Compound  Space group  Case  Theory  Remark  Result
Zr0.9Nb0.1O2.05 on top of 4H-SiC  -  -  ML-r2SCAN with hybrid band edges  a learned potential made the glass; this method failed a lab check  E_c(Zr0.9Nb0.1O2.05) - E_c(4H-SiC) 0.1 eV
radium platinum oxide (RaPtO3)  P63mc  (11-20) surface  ML-r2SCAN  -  E_vac − E_VBM 4.2 eV
niobium platinum germanide (Nb12PtGe3)  P4/mmm  -  ML-r2SCAN  -  estimated VBM–CBM gap 0.0 eV
barium copper uranium sulfide (BaCuUS4)  P21/m  -  ML-r2SCAN  -  plasma energy ħω_p (r2SCAN) 1.0 eV
Er4GeS2  Cmcm  -  ML-PBEsol  -  electron-phonon resistivity at 300 K 86 μΩ cm
interface of β-Al1.5In0.25Ga0.25O3 with β-Al0.75In0.5Ga0.75O3, pseudomorphic on β-Ga2O3(001)  -  -  an ML model of a dielectric-dependent hybrid + spin-orbit coupling  this method failed a lab check  E_v(β-Al1.5In0.25Ga0.25O3) - E_v(β-Al0.75In0.5Ga0.75O3) -0.4 eV
interface of GaAs0.4375P0.5625 with ZnSe, pseudomorphic on GaAs(001)  -  -  ML-HSE06 + spin-orbit coupling  this method failed a lab check  E_v(GaAs0.4375P0.5625) - E_v(ZnSe) 0.7 eV
Ca6TiO8  C2/m  (101) surface  ML-r2SCAN  -  surface energy 0.8 J/m²
Hf-In compound Hf3In  P63/mmc  (11-23) surface  ML-r2SCAN  -  surface energy 1.8 J/m²
Zr3Si2/InP (110) stack  -  -  ML-r2SCAN with HSE06 band edges  this method failed a lab check  electron barrier height 0.3 eV
ML MoSe2 contacted by Nb (100)  -  -  ML-r2SCAN+rVV10  -  unrelaxed work of separation W_sep 2.2 J/m²
Nb25.8Zr3.2O71 glass  -  -  ML-r2SCAN+rVV10  a learned potential made the glass  gravimetric density 4.3 g/cc